Machine-learning estimates, not calculations

Compound & Method & Remark & Result \\
\hline
P63mc MoN(10-10) on I-4 ZnGa2Te4(100) & estimated r2SCAN+rVV10 & this method failed a lab check: work of separation & ideal work of separation (W$_{sep}$) 0.97 J/m2 \\
V(110) on SiC(11−20) (4H structure) & estimated r2SCAN+rVV10 & this method failed its lab check & separation work 4.71 J/m2 \\
Ti$_{2}$N(110) on a RuAl(110) substrate & estimated r2SCAN+rVV10 & - & ideal work of separation (W$_{sep}$) 4.36 J/m2 \\
cubic CdSe(111)A on a GaSb(111)A substrate & estimated r2SCAN+rVV10 & - & ideal work of separation (W$_{sep}$) 0.94 J/m2 \\
Fm-3m Ag(100) on I4/mcm Ta5Ge3(110) & estimated r2SCAN+rVV10 & - & ideal work of separation (W$_{sep}$) 2.63 J/m2 \\
Li(111) on a Ba$_{3}$P$_{2}$O$_{8}$(0001) substrate & estimated r2SCAN+rVV10 & this method failed a lab check: work of separation & ideal work of separation (W$_{sep}$) 0.69 J/m2 \\
interface between Y(0001) and N-terminated Ti$_{3}$AlN(111) (antiperovskite structure) & estimated r2SCAN+rVV10 & this method has passed no lab check, and failed one on pairs that react & separation work 3.11 J/m2 \\
HfRu(110) on a TbHg(111) substrate & estimated r2SCAN+rVV10 & - & ideal work of separation (W$_{sep}$) 2.99 J/m2 \\
I4mm Pb2ZrTiO6(110) [perovskite (100)] on Fm-3m RbF(100) & estimated r2SCAN+rVV10 & - & ideal work of separation (W$_{sep}$) 1.61 J/m2 \\
Nb$_{2}$AlC(0001) on an InGaP$_{2}$(112) [zincblende (110)] substrate & estimated r2SCAN+rVV10 & this method failed a lab check: work of separation & ideal work of separation (W$_{sep}$) 3.26 J/m2 \\
Pt$_{2}$Si(112) on a CaAgAs(10$\bar{1}$0) substrate & estimated r2SCAN+rVV10 & this method failed a lab check: work of separation & ideal work of separation (W$_{sep}$) 2.17 J/m2 \\
hexagonal BN(0001) on an AgCuS(001) substrate & estimated r2SCAN+rVV10 & - & ideal work of separation (W$_{sep}$) 0.34 J/m2 \\